A fitted model's guesses (not simulated directly)

We ran ML-r²SCAN on MgRuSn in P-62m and found that its interband ε2 (1 eV) is 31.0. When LiMgScWN4 in Pc (at 300 K) is calculated with ML-r²SCAN, the lattice thermal conductivity (c) is 17.6 W/(m K).